Machine-learning estimates, not calculations

CuAu-I ordered InGaAs₂ [P4̄m2], pair made of a F atom occupying an As lattice site and a Si atom occupying a Ga lattice site, an ordered alloy
functional: estimated HSE06 hybrid DFT
pairing energy for F(As)× + Si(Ga)• + 2 e⁻ ⇌ (F(As)–Si(Ga))′ (positive = bound): 0.76 eV

baddeleyite (ZrO₂), pair made of a C atom occupying an O lattice site and a native O interstitial
functional: ML-HSE06 hybrid DFT
pairing energy for C(O)′′ + Oᵢ′′ ⇌ (C(O)–Oᵢ)′′′′ (positive = bound): -0.59 eV

zinc-blende GaAs [F4̄3m], pair made of a Cl atom occupying an As lattice site and a Cu atom occupying a Ga lattice site
functional: ML-predicted HSE06 hybrid DFT
pairing energy for EF at midgap (positive = bound): 1.81 eV

3C-SiC [F-43m], Sn on C's site next to a vacancy of Si
functional: ML-estimated HSE06 hybrid DFT
remark: shallow levels aren't counted
acceptor ionization energy (0/-1): 1.6 eV

wurtzite GaN [P6₃mc], pair made of a Na atom occupying a Ga lattice site and a Te atom occupying a N lattice site
functional: ML-HSE06 hybrid DFT
pairing energy for Na(Ga)× + Te(N)•• ⇌ (Na(Ga)–Te(N))•• (positive = bound): 2.97 eV

rutile GeO2 [P42/mnm], Zn on Ge's site next to interstitial N
functional: surrogate HSE06 hybrid DFT
pairing energy for EF at the CBM (positive = bound): -0.73 eV

zincite (ZnO), pair made of an In atom occupying a Zn lattice site and the Co interstitial
functional: surrogate HSE06 hybrid DFT
pairing energy for neutral defects (positive = bound): -0.61 eV

ferroelectric orthorhombic HfO₂, pair made of a W atom occupying a Hf lattice site and a native O interstitial
functional: surrogate HSE06 hybrid DFT
pairing energy for W(Hf)× + Oᵢ′′ ⇌ (W(Hf)–Oᵢ)′′ (positive = bound): 0.17 eV